These calculated values have been blurred a little, so none is exact

Formula	Symmetry	Case	Functional	Remark	Result
Sc2O3	Ia-3	vacancy-assisted Zr on Sc sites (with V_Sc), q = -2, bixbyite	approximate HSE06	-	activation energy for migration (in all three dimensions) 2.77 eV
hexagonal La2O3	-	As on interstitial sites with charge +3	approximate r2SCAN	The lowest form's or the saddle's largest moves, in the smaller cell and then in HSE06, add up to over 0.8 Å, so HSE06's value is less sure	migration barrier (within the (0 0 1) plane) 2.67 eV
BAs	-	C atom at an interstitial site, q = -2, zinc-blende	approximate r2SCAN	-	migration energy (at least along [0 0 1]) 1.54 eV
Si2N2O	-	Pd(i) in charge state 0, orthorhombic	approximate HSE06	-	migration enthalpy (along [0 0 1]) 0.56 eV
bixbyite In2O3	-	N_O + V_O complex with charge +1	approximate HSE06	-	migration barrier (in all three dimensions) 0.94 eV
ZnO	-	Si on interstitial sites, q = +4, wurtzite	approximate r2SCAN	-	migration energy (within the (0 0 1) plane) 2.4 eV